These calculated values have been blurred a little, so none is exact

Crystal & Space group & Case & Functional & Remark & Result \\
\hline
bixbyite In2O3 & Ia-3 & Al on In's site next to Mo on In's site & approximate HSE06 & - & binding energy (positive if they attract) (Al_In(0) + Mo_In(+3) → Al_In–Mo_In(+3)) 0.47 eV \\
diamond cubic Si & Fd-3m & Ga on Si's site next to Ga on Si's site & approximate HSE06 & - & transition level below conduction band (0/-1) 0.72 eV \\
bixbyite Y2O3 & - & hafnium-zirconium pair (Hf_Y–Zr_Y) & approximate HSE06 & - & transition level below conduction band (+1/0) 0.62 eV \\
rhombohedral perovskite LaAlO3 & - & calcium-silicon pair (Ca_La–Si_Al) & approximate HSE06 & - & binding energy (positive if they attract) (Ca_La(0) + Si_Al(+1) → Ca_La–Si_Al(+1)) -0.1 eV \\
MgO & - & nitrogen-scandium pair (N_O–Sc_Mg) & approximate HSE06 & - & binding energy (positive if they attract) (N_O(-1) + Sc_Mg(+1) → N_O–Sc_Mg(0)) 0.78 eV \\
HfZrO4 & Pc, No. 7 & strontium-yttrium pair (Sr_Hf–Y_Hf), ordered alloy & approximate HSE06 & - & binding energy (positive if they attract) (Sr_Hf(0) + Y_Hf(-1) → Sr_Hf–Y_Hf(-1)) 0.03 eV \\
ZnO & - & lithium hopping between interstitial positions, +1 charge state & approximate HSE06 & - & migration barrier (along [0 0 1]) 0.66 eV \\
alpha-Al2O3 & R-3c, No. 167 & calcium-vacancy pair (Ca_Al–Va_Al) & approximate HSE06 & Ca_Al–v_Al can rearrange into a lower defect; v_Al can rearrange into a lower defect & binding energy (positive if they attract) (Ca_Al(-1) + v_Al(-2) → Ca_Al–v_Al(-3)) -0.06 eV \\
o-HfO2 & Pca21, No. 29 & oxygen-oxygen pair (O_i–O_i) & approximate HSE06 & the host may rearrange around O_i(+2) & binding energy (positive if they attract) (O_i(0) + O_i(+2) → O_i–O_i(+2)) 0.35 eV \\
ZnS & F-43m, No. 216 & antimony hopping between interstitial positions, zinc-blende, -1 charge state & approximate r2SCAN & In r2SCAN a form with the displaced host atom further from the guest, or the host further rearranged, lies up to 0.2 eV below the lowest compact form & migration barrier (in all three dimensions) 0.49 eV \\
GaAs & - & beryllium-oxygen pair (Be_Ga–O_As) & approximate HSE06 & the host may rearrange around Be_Ga–O_As(-2) & transition level above valence band (0/-2) 1.27 eV \\
InP & - & oxygen-tin pair (O_P–Sn_In) & approximate HSE06 & - & binding energy (positive if they attract) (O_P(0) + Sn_In(+1) + e⁻ → O_P–Sn_In(0)) 1.36 eV \\
Y3Al5O12 & Ia-3d, No. 230 & nitrogen hopping between interstitial positions, garnet, -1 charge state & approximate HSE06 & - & migration barrier (along [1 1 -1]) 1.1 eV \\
beta-Ga2O3 & C2/m & C on O's site next to a vacancy of O & approximate HSE06 & C_O–v_O(+6) may not be converged; the host may rearrange around C_O–v_O(+6); C_O(+5) may not be converged & binding energy (positive if they attract) (Fermi level at the host's own trapped hole's level) -2.55 eV \\
C & Fd-3m & Mg on C's site next to a vacancy of C & approximate HSE06 & Mg_C–v_C(-3) may not be converged & transition level above valence band (-2/-3) 4.71 eV \\
tungstenite (WS2) & P63/mmc, No. 194 & nitrogen-niobium pair (N_S–Nb_W) & approximate HSE06 & - & binding energy (positive if they attract) (N_S(0) + Nb_W(-1) + h⁺ → N_S–Nb_W(0)) 0.42 eV \\
4H-SiC & P63mc & C on Si's site next to F on C's site & approximate HSE06 & - & binding energy (positive if they attract) (Fermi level at the valence band's top) 1.88 eV \\
BN & F-43m, No. 216 & silicon hopping between interstitial positions, zinc-blende, neutral & approximate r2SCAN & At the highest saddle the closed shell isn't the lowest electronic state & migration barrier (in all three dimensions) 5.65 eV \\
zinc-blende CdTe & F-43m & As on Te's site next to a vacancy of Te & approximate HSE06 & the host may rearrange around As_Te–v_Te(-1) & binding energy (positive if they attract) (Fermi level at the conduction band's bottom) 0.28 eV \\
hexagonal La2O3 & P-3m1, No. 164 & fluorine-nitrogen pair (F_O–N_O) & approximate HSE06 & the host may rearrange around F_O–N_O(+5); F_O–N_O(+5) may not be converged; N_O(+4) may not be converged & binding energy (positive if they attract) (F_O(+1) + N_O(+4) → F_O–N_O(+5)) -0.46 eV \\
rutile SnO2 & - & gallium-gallium pair (Ga_Sn–Ga_Sn) & approximate HSE06 & - & binding energy (positive if they attract) (between neutral defects) 0.32 eV \\
monoclinic ZrO2 & P21/c, No. 14 & chlorine-silicon pair (Cl_O–Si_Zr) & approximate HSE06 & some electrons of Si_Zr(-2) may be the host's own & binding energy (positive if they attract) (Cl_O(+1) + Si_Zr(-2) → Cl_O–Si_Zr(-1)) 1.79 eV \\
β-Si3N4 & P63/m & vacancy of Si next to interstitial O & approximate HSE06 & v_Si–O_i(+2) can rearrange into a lower defect; v_Si–O_i(0) can rearrange into a lower defect; v_Si–O_i can rearrange into a lower defect & transition level above valence band (+2/0) 0.92 eV \\
InGaZnO4 & P2/m, No. 10 & iron hopping between interstitial positions, ordered crystalline, +3 charge state, unpaired electrons: 5 & approximate HSE06 & - & migration barrier (along [0 1 0]) 1.02 eV \\
GaN & - & boron-beryllium pair (B_Ga–Be_Ga) & approximate HSE06 & - & binding energy (positive if they attract) (B_Ga(0) + Be_Ga(0) → B_Ga–Be_Ga(0)) 0.89 eV \\
zinc-blende BAs & - & silicon-vacancy pair (Si_B–Va_B) & approximate HSE06 & - & transition level above valence band (-1/-2) 1.13 eV \\
Cu & - & cobalt–vacancy pair moving on the copper sublattice & approximate r2SCAN & - & migration barrier (in all three dimensions) 0.63 eV \\
Ge & - & fluorine-fluorine pair (F_i–F_i) & approximate HSE06 & - & binding energy (positive if they attract) (F_i(-1) + F_i(+1) → F_i–F_i(0)) 0.86 eV \\
rutile TiO2 & P42/mnm & interstitial H next to interstitial H & approximate HSE06 & sensitive to the host's soft mode & binding energy (positive if they attract) (H_i(0) + H_i(0) → H_i–H_i(0)) 0.33 eV \\
tetragonal GeO2 & - & vacancy-vacancy pair (Va_O–Va_O) & approximate HSE06 & - & binding energy (positive if they attract) (between neutral defects) 1.7 eV \\
romarchite (SnO) & - & gallium-nitrogen pair (Ga_Sn–N_O) & approximate HSE06 & - & binding energy (positive if they attract) (Ga_Sn(-1) + N_O(-1) → Ga_Sn–N_O(-2)) -0.06 eV \\
SiGe & F-43m, No. 216 & gold hopping between interstitial positions, ordered zinc-blende, -1 charge state & approximate r2SCAN & - & migration barrier (in all three dimensions) 1.21 eV \\